According to ML-r²SCAN, Y2CrCuC (P4/mmm) has an interband ε$_{2}$ at 3 eV of 9.9. According to ML-r²SCAN+rVV10, La4Sb2PN2 (C2/m) has an interband ε$_{2}$ at 3 eV of 7.46. According to ML-r²SCAN, La$_{10}$Al$_{3}$P$_{15}$Pd$_{20}$Rh$_{2}$ (P$\bar{4}$m2) has an interband ε$_{2}$ at 3 eV of 10.9. At the ML-r²SCAN level, LaNiAgAl (F$\bar{4}$3m) shows an interband ε$_{2}$ at 3 eV of 9.6. According to ML-r²SCAN, BaPtGaAl$_{2}$ (I4mm) has an interband ε$_{2}$ at 3 eV of 9.8. According to ML-r²SCAN, CaIrB$_{4}$ (I4/mmm) has an interband ε$_{2}$ at 3 eV of 11.3. At the ML-r²SCAN level, LuScFe$_{12}$P$_{7}$ (P$\bar{4}$m2) shows an interband ε$_{2}$ at 3 eV of 13.5. According to ML-r²SCAN, Ca$_{2}$Au$_{5}$Zn$_{5}$ (Pmmm) has an interband ε$_{2}$ at 3 eV of 5.32.